Estimated by a model fitted to DFT

formula; method; remark; work of separation [J/m²]
Pm3̄m VIr₃ (110) with a R3̄m Ti₅Al₂C₃ (0001) overlayer; ML-estimated r2SCAN+rVV10; -; 5.9
I4/mcm CoSn₂ (101) with an Im3̄m Na (110) overlayer; ML-estimated r2SCAN+rVV10; -; 1
P4/nmm LiOH(001) on P-3m1 MgI2(0001); ML-estimated r2SCAN+rVV10; -; 0.2
F4̄3m AlP (100) with an I4/mcm W₂B (001) overlayer; ML-estimated r2SCAN+rVV10; this method failed a lab check: work of separation; 4.1